Machine-learning estimates, not calculations

ML-HSE06 predicts that a complex of the Ag-on-Si substitution and a single Sb atom replacing Si at nearest-neighbour separation in silicon has a binding energy (positive if they attract) (Ag_Si(-1) + Sb_Si(+1) → Ag_Si–Sb_Si(0)) of 0.76 eV.
ML-predicted HSE06 gives K occupying one C site as a nearest neighbour of the Au-on-Si substitution in 4H-SiC a stabilization energy of the pair in Au_Si(-1) + K_C(-1) → Au_Si–K_C(-2) of 2.2 eV.
ML-estimated HSE06 gives one Na atom in place of a host Cd atom immediately neighbouring the Li_i defect in zinc-blende CdTe a binding energy of the neutral pair of 1.97 eV.
ML-predicted HSE06 predicts that a complex of lanthanum replacing a tungsten atom and magnesium replacing a tungsten atom in tungstenite (WS2) (P63/mmc) has an energy released by the reaction La_W(-1) + Mg_W(-1) → La_W–Mg_W(-2) of 0.89 eV.